formula; theory; smallest cross-interface atomic separation [Å]
F-43m BN(100)/F-43m ScPdSb(100); ML-r2SCAN+rVV10; 1.98
Fd-3m NdMg2(110)/Fm-3m TiC(100); ML-r2SCAN+rVV10; 2.21